# Output of a DFT surrogate for real and hypothetical materials

We ran ML-HSE on triclinic C11H12N2O9(011) (P-1, no. 2) (from the bulk band edges) and found that its IP is 7.02 eV. We ran ML-r²SCAN on TlBa2BiO6 (P21/c) (remark: without LO-TO splitting) and found that its highest phonon wavenumber at q = 0 (without LO–TO splitting) is 599 cm⁻¹. We ran ML-r2SCAN with hybrid band edges on amorphous Al2Hf2O7 on Si3Ge (remark: a learned potential made the glass; this method failed a lab check) and found that its conduction band offset (Al2Hf2O7 minus Si3Ge) is 1.93 eV. We ran ML-HSE on trigonal NaCsFrSb (P-3m1, no. 164) and found that its predicted energy gap is 0.82 eV. We ran ML-r²SCAN on Pt3Sr on amorphous ZrO2 (remark: a learned potential made the glass) and found that its unrelaxed work of separation is 2.09 J m⁻². We ran ML-r²SCAN on triclinic Cs4H4TeO16S3 (P1, no. 1) and found that its effective mass of a hole (m*h) is 41 m_e. When the LuO1.29N0.14/MoTe2 monolayer heterojunction is calculated with ML-r2SCAN with hybrid band edges (remark: a learned potential made the glass; this method failed a lab check), the conduction band offset (Lu1O1.29N0.14 minus MoTe2) is 2.50 eV. When amorphous Bi76H20C4 at 2.339 g/cm³ is calculated with ML-r2SCAN+rVV10 (remark: a learned potential made the glass), the Young's modulus E is 43.9 GPa. When the (001) surface of MnCoGa2 (P4/mmm) is calculated with ML-r²SCAN, the work function Φ is 3.85 eV. When S0.76Al0.14Ge0.1 glass is calculated with ML-r2SCAN with HSE06's shift (remark: a learned potential made the glass; this method failed a lab check), the predicted Tauc band gap is 2.30 eV. When tetragonal Ga3Pd4La2Si(001) (P-4m2, no. 115) is calculated with ML-r²SCAN, the work function Φ is 3.02 eV. When the PdBi2–BiOBr monolayer interface is calculated with ML-r2SCAN+rVV10, the unrelaxed work of separation W_sep is 0.28 J m⁻². We ran ML-HSE on tetragonal Al3Pd (I4/mmm, no. 139) and found that its predicted energy gap is 0.00 eV. When a neutral vacant zinc site (Va(Zn)) in monoclinic BeZn4O5 (P21, no. 4) (zinc-rich environment) is calculated with ML-r²SCAN, the formation energy is 6.05 eV. When Ta with Mg in solid solution (650 K) is calculated with ML-r²SCAN, the free energy of grain boundary segregation is -0.64 eV. We ran ML-HSE06 with spin–orbit coupling on In0.4375Ga0.5625As/MgS0.9375Te0.0625 on Zn0.625Cd0.375Se(001) (remark: this method failed a lab check) and found that its conduction band offset Ec(MgS0.9375Te0.0625) − Ec(In0.4375Ga0.5625As) is 1.04 eV. When the NdS2(011)/AgBr(100) heterointerface is calculated with ML-r2SCAN+rVV10 with HSE06 band edges (remark: 4f levels left out), the valence band offset Ev(NdS2) − Ev(AgBr) is 0.52 eV. We ran ML-r2SCAN+rVV10 on a TaP(001)/NiSi(011) stack (remark: this method failed a lab check) and found that its work of separation is 4.18 J m⁻². When the Ba(110)–TiO2(100) (rutile type) interface is calculated with ML-r2SCAN+rVV10 (remark: this method failed a lab check), the work of separation is 1.59 J m⁻². When orthorhombic IrYGe (Pnma, no. 62) is calculated with ML-r²SCAN, the bulk modulus B is 147 GPa. When rhombohedral Ni3Mg8O12 (R-3m, no. 166) is calculated with ML-HSE, the predicted energy gap is 1.52 eV. When cubic Ca2Mg2CuP12Pt8 (Fm-3m, no. 225) is calculated with ML-r²SCAN, the predicted energy gap is 0.00 eV. When monoclinic SnHg11Cs12Sb12Se36 (Cm, no. 8) is calculated with ML-HSEsol, the predicted energy gap is 1.64 eV. We ran ML-HSE on triclinic UTl2Sb2S6 (P-1, no. 2) and found that its optical permittivity ε_opt is 6.95.